# Surrogate-model predictions for known or invented materials (not first-principles results)

| Compound | Symmetry | Case | Theory | Remark | Result |
|---|---|---|---|---|---|
| Sc2IrPt | Fm-3m | - | ML-r²SCAN | - | bulk elastic modulus 165 GPa |
| Na2SrSe2O9 | Imma | - | ML-r2SCANh | - | optical dielectric constant 2.4 |
| Cmcm Ta3N5(001) on P63mc GaN(0001)A, fit 2 | - | - | ML-r2SCAN+rVV10 with HSE06 band edges | - | valence band lineup (Ta3N5 measured from GaN) 0.5 eV |
| Mn8FeNb6O24 | C2/m | - | ML-HSE | - | predicted E_gap 2.6 eV |
| rock-salt MgO (100)/orthorhombic SiS2 (010) heterointerface, fit 4 | - | - | ML-r2SCAN+rVV10 with HSE06 band edges | - | valence band lineup (MgO measured from SiS2) 0.8 eV |
| YOI | P4/nmm | - | ML-r2SCAN+rVV10 | - | predicted E_gap 3.9 eV |
| Nb5Zn | Cmmm | (131) surface | ML-r²SCAN | - | work function φ 4.5 eV |
| CsTi3W7Br4O22 | P21 | - | ML-HSE | - | predicted E_gap 0.8 eV |
| amorphous hafnium titanium silicon oxynitride (Ti/(Hf+Ti+Si) = 0.33, Si/(Hf+Ti+Si) = 0.09, N/(N+O) = 0.47) | - | - | ML-r2SCAN with HSE06's shift | a learned potential made the glass; this method failed a lab check | predicted E_Tauc 3.1 eV |
| (Mo,Lu)Ox-inserted amorphous SiO2/HfO2 (inserted cations: 75% Mo, 25% Lu) | - | - | ML-r²SCAN | a learned potential made the glass; this method failed a lab check; the HfO2 is largely crystalline | threshold voltage shift -0.17 V |
| Ni2GaGe2 | P3m1 | - | ML-r²SCAN | - | bulk resistivity at room temperature 14 μΩ·cm |
| CuPd(110) on IrSi(011) (MnP structure) | - | - | ML-r2SCAN+rVV10 | this method failed a lab check | work of interfacial separation per unit area 3.4 J/m2 |
| amorphous silicon scandium oxynitride (Sc/(Si+Sc) = 0.12, N/(N+O) = 0.24) | - | - | an ML model of a learned potential | - | mass density (ρ) 2.6 g/cm³ |
| Y3Sn2Al | P4/mmm | - | ML-r²SCAN | - | E_form -0.7 eV atom⁻¹ |
| Zn4CdTe5 | Cm | (010)-oriented surface, from the bulk band edges | ML-HSE | - | ionization potential 5.6 eV |
| cubic GaAs (110)/kesterite Cu2ZnSnS4 (001) heterointerface | - | - | ML-r2SCAN+rVV10 with HSE06 band edges | - | valence band lineup (GaAs measured from Cu2ZnSnS4) 0.2 eV |
| GaInP2 | R3m | phosphorus on the gallium site | ML-HSE | further charges may be stable | charge-state transition level (0/1−) referenced to the VBM 1.6 eV |
| CuMgTaO4 | Cmcm | (010) surface, from the bulk band edges | ML-HSE | - | ionization potential 6.5 eV |
| FeAlSi | P4_222 | Fe_Si + Si_Fe antisite pair, charge: 0 | ML-r²SCAN | - | close anti-site pair energy 2.3 eV |
| Rb3TaSeSO2 | Pm | at 300 K | ML-r2SCAN+rVV10 | - | κ_lat without phonon-isotope scattering 0.6 W m⁻¹ K⁻¹ |
| Sr6NpO8 | Fm-3m | - | ML-r²SCAN | - | CBM effective mass 1.5 m0 |
| Sc0.9Hf0.1O1.33N0.15/Ge stack | - | - | ML-r2SCAN with hybrid band edges | a learned potential made the glass; this method failed a lab check | conduction band lineup (Sc0.9Hf0.1O1.33N0.15 measured from Ge) 2.4 eV |
| a-Ta0.91Ge0.05Zr0.04O2.45 | - | - | ML-r2SCAN+rVV10 | a learned potential made the glass | modulus of elasticity 92 GPa |
| C11H15N5O3S | P21 | C migration by the vacancy mechanism, charge: 2, path: the easiest | ML-r2SCAN on a learned potential's paths | - | Em 1.0 eV |